{"formula": "Ca2OS", "sg": "R-3m", "xc": "ML-r2SCAN+rVV10", "predicted band gap volume deformation potential [eV]": 1.8}
{"formula": "Sr3CaSi2O8", "sg": "C2/c", "xc": "ML-r2SCAN", "predicted band gap volume deformation potential [eV]": -7.2}
{"formula": "Ca2SnPtO6", "sg": "C2/m, #12", "xc": "ML-r2SCAN", "predicted band gap volume deformation potential [eV]": -4.5}
{"formula": "AgZn3GaS5", "sg": "P1, #1", "xc": "ML-r2SCAN", "predicted band gap volume deformation potential [eV]": -4.1}
{"formula": "YAgV2O7", "sg": "P21/c", "xc": "ML-r2SCAN", "predicted band gap volume deformation potential [eV]": 2.7}
{"formula": "Ba2C3", "sg": "I422", "xc": "ML-r2SCAN", "predicted band gap volume deformation potential [eV]": 0.7}
{"formula": "Rb3Ag4Hg3S2Cl9", "sg": "P64, #172", "xc": "ML-r2SCAN+rVV10", "predicted band gap volume deformation potential [eV]": 0.3}
{"formula": "InGaWO6", "sg": "C2/c", "xc": "ML-r2SCAN+U", "predicted band gap volume deformation potential [eV]": -2.8}
{"formula": "Cu2SnS4(SeS3)", "sg": "P21/c, #14", "xc": "ML-r2SCAN+rVV10", "predicted band gap volume deformation potential [eV]": 0.4}
{"formula": "Ca3Cr2Si4O14", "sg": "C2/c", "xc": "ML-r2SCAN+U", "predicted band gap volume deformation potential [eV]": -3.0}
{"formula": "CdZnS2", "sg": "Pmc21", "xc": "ML-r2SCAN", "predicted band gap volume deformation potential [eV]": -2.9}
{"formula": "Na3AsSe2S2", "sg": "C2, #5", "xc": "ML-r2SCAN+rVV10", "predicted band gap volume deformation potential [eV]": 1.2}